Machine-learning estimates, not calculations

wurtzite GaN (space group P63mc), Na on Ga's site next to interstitial N / ML-HSE06 / pairing energy for (Na_Ga–N_i)[+] from Na_Ga[0] + N_i[+] (positive = bound) 2.88 eV
monoclinic HfZrO4 (HZO) (space group Pc), yttrium–indium complex (Y_Zr–In_Zr), ordered alloy structure / surrogate HSE06 / pairing energy for neutral defects (positive = bound) 0.79 eV
cubic boron arsenide, vacancy–oxygen complex (V_As–O_As) / ML-HSE06 / pairing energy for (O_As–V_As)[2-] from O_As[-] + V_As[-] (positive = bound) 0.61 eV
zincblende GeSi, copper–manganese complex (Cu_i–Mn_Ge), ordered alloy structure / estimated HSE06 / pairing energy for (Mn_Ge–Cu_i)[+] from Mn_Ge[0] + Cu_i[+] (positive = bound) 0.56 eV
2H-aluminum nitride, zirconium–oxygen complex (Zr_Al–O_N) / ML-estimated HSE06 / pairing energy for (O_N–Zr_Al)[+] from O_N[+] + Zr_Al[0] (positive = bound) 0.37 eV
beta-silicon carbide, tellurium–iodine complex (Te_C–I_Si) / ML-estimated HSE06 / pairing energy for Fermi level at the conduction band minimum (positive = bound) 0.9 eV
monoclinic hafnium oxide (space group P21/c), lithium–lithium complex (Li_i–Li_Hf) / surrogate HSE06 / pairing energy for neutral defects (positive = bound) 5.54 eV
monoclinic zirconia, magnesium–indium complex (Mg_Zr–In_Zr) / ML-predicted HSE06 / pairing energy for (In_Zr–Mg_Zr)[-] from In_Zr[-] + Mg_Zr[0] (positive = bound) 0.47 eV
β-silicon nitride, oxygen–rhenium complex (O_i–Re_Si) / surrogate HSE06 / pairing energy for (Re_Si–O_i)[2+] from Re_Si[2+] + O_i[0] (positive = bound) 0.27 eV
beta-Ga2O3 (space group C2/m), Cd on Ga's site next to Hf on Ga's site / ML-HSE06 / pairing energy for neutral defects (positive = bound) 3.8 eV
diamond cubic silicon, sodium–sodium complex (Na_i–Na_i) / estimated HSE06 / pairing energy for (Na_i–Na_i)[0] from Na_i[+] + Na_i[+] + 2 e⁻ (positive = bound) -0.03 eV
tetragonal HfSiO4 (hafnium silicate) (space group I41/amd), phosphorus–magnesium complex (P_Si–Mg_Si) / estimated HSE06 / pairing energy for (Mg_Si–P_Si)[5-] from Mg_Si[2-] + P_Si[3-] (positive = bound) -1.49 eV
θ-alumina, vacancy–scandium complex (V_O–Sc_Al) / ML-estimated HSE06 / pairing energy for Fermi level in the middle of the gap (positive = bound) 0.29 eV
monoclinic InGaZnO4 (IGZO) (space group P2/m), vacancy–phosphorus complex (V_Zn–P_Zn), ordered alloy structure / estimated HSE06 / pairing energy for neutral defects (positive = bound) 4.89 eV
bixbyite indium oxide (space group Ia-3), titanium–titanium complex (Ti_In–Ti_In) / estimated HSE06 / pairing energy for neutral defects (positive = bound) -0.25 eV
α-quartz silica, vacancy–calcium complex (V_O–Ca_Si) / estimated HSE06 / pairing energy for Fermi level in the middle of the gap (positive = bound) 3.11 eV
sphalerite zinc telluride, lithium–silver complex (Li_Zn–Ag_Zn) / ML-predicted HSE06 / pairing energy for neutral defects (positive = bound) 0.18 eV
diamond-cubic Ge (space group Fd-3m), interstitial Fe next to interstitial Li / ML-estimated HSE06 / pairing energy for (Fe_i–Li_i)[2+] from Fe_i[+] + Li_i[+] (positive = bound) -0.11 eV
rutile SnO2 (space group P42/mnm), Al on Sn's site next to Si on O's site / ML-estimated HSE06 / pairing energy for neutral defects (positive = bound) 2.8 eV
tungstenite (tungsten disulfide) (space group P63/mmc), sulfur–tantalum complex (S_i–Ta_W) / surrogate HSE06 / pairing energy for (Ta_W–S_i)[0] from Ta_W[-] + S_i[0] + h⁺ (positive = bound) 0.57 eV
wurtzite zinc oxide (space group P63mc), cobalt–vacancy complex (Co_i–V_O) / ML-estimated HSE06 / pairing energy for neutral defects (positive = bound) 0.32 eV
zincblende cadmium telluride (space group F-43m), carbon–bromine complex (C_Te–Br_Te) / ML-HSE06 / pairing energy for (Br_Te–C_Te)[-] from Br_Te[+] + C_Te[2-] (positive = bound) 0.63 eV
α-quartz GeO2 (space group P3121), Ti on Ge's site next to interstitial H / ML-predicted HSE06 / pairing energy for neutral defects (positive = bound) 0.15 eV
zinc-blende GaAs (space group F-43m), Be on Ga's site next to Sb on Ga's site / ML-HSE06 / pairing energy for (Be_Ga–Sb_Ga)[+] from Be_Ga[-] + Sb_Ga[2+] (positive = bound) 0.56 eV
cubic C (carbon) (space group Fd-3m), palladium–iodine complex (Pd_C–I_C) / ML-HSE06 / pairing energy for Fermi level in the middle of the gap (positive = bound) 4.44 eV
ceria (CeO2) (space group Fm-3m), F on O's site next to Te on O's site / estimated HSE06 / pairing energy for (F_O–Te_O)[+] from F_O[+] + Te_O[0] (positive = bound) 0.44 eV
orthorhombic Si2N2O (disilicon dinitride oxide) (space group Cmc21), silicon–niobium complex (Si_O–Nb_Si) / surrogate HSE06 / pairing energy for (Nb_Si–Si_O)[3-] from Nb_Si[-] + Si_O[2-] (positive = bound) -0.15 eV
zircon (ZrSiO4), magnesium–germanium complex (Mg_Si–Ge_Zr) / ML-estimated HSE06 / pairing energy for (Ge_Zr–Mg_Si)[0] from Ge_Zr[0] + Mg_Si[0] (positive = bound) 0.96 eV
MgO (space group Fm-3m), S on O's site next to Ti on Mg's site / surrogate HSE06 / pairing energy for (S_O–Ti_Mg)[2+] from S_O[0] + Ti_Mg[2+] (positive = bound) 0.41 eV
zinc-blende ZnSe (space group F-43m), vacancy of Zn next to interstitial Na / estimated HSE06 / pairing energy for Fermi level at the conduction band minimum (positive = bound) 1.33 eV
wurtzite beryllium oxide (space group P63mc), phosphorus–germanium complex (P_O–Ge_Be) / estimated HSE06 / pairing energy for (Ge_Be–P_O)[-] from Ge_Be[0] + P_O[-] (positive = bound) 1.52 eV
anatase titanium dioxide (space group I41/amd), silicon–iron complex (Si_Ti–Fe_Ti) / estimated HSE06 / pairing energy for (Fe_Ti–Si_Ti)[+] from Fe_Ti[+] + Si_Ti[0] (positive = bound) 0.19 eV